Ga1 La1 Sb2 in I-42d
functional: ML-r²SCANh
predicted electronic band gap: 0.05 eV

B1 Cr4 Lu2 Si3 in P-62m
functional: ML-DFT-r2SCAN
predicted electronic band gap: 0.00 eV

Hg12 Mo4 Si2 Sr15 Zn3 in P4/mmm
functional: ML-DFT-r2SCAN
predicted electronic band gap: 0.00 eV

Bi1 Ga2 K1 Ru1 Zn2 in Fmm2
functional: ML-DFT-r2SCAN
predicted electronic band gap: 0.00 eV

Co2 Ga1 La6 in Immm
functional: ML-DFT-r2SCAN
predicted electronic band gap: 0.00 eV

ordered Sr0.5Ca0.5AgF3 in P2_1/c
functional: ML-DFT-r2SCAN
predicted electronic band gap: 2.71 eV

Fe1 Hf1 Se4 V1 in Ccc2
functional: ML-DFT-r2SCAN
predicted electronic band gap: 0.09 eV

Fe1 Rh2 Ti5 in P4bm
functional: ML-DFT-r2SCAN
predicted electronic band gap: 0.00 eV

WMn2Ni9 in P4/mmm
functional: ML-DFT-r2SCAN
predicted electronic band gap: 0.00 eV

Ag5 B4 in I-42d
functional: ML-DFT-r2SCAN
predicted electronic band gap: 0.00 eV

NdP5O14 in Pmna
functional: ML-r²SCANh
remark: 4f levels left out
predicted electronic band gap: 7.13 eV

Ga9 Ta8 Zr2 in P-1
functional: ML-DFT-r2SCAN
predicted electronic band gap: 0.00 eV